Machine-learning estimates for possibly hypothetical materials (not simulated directly)

We ran ML-r2SCAN+rVV10 on amorphous 42HfO<sub>2</sub>-37SiO<sub>2</sub>-21MgO (mol%) (remark: a learned potential made the glass) and found that its density (d) is 5.70 g cm⁻³.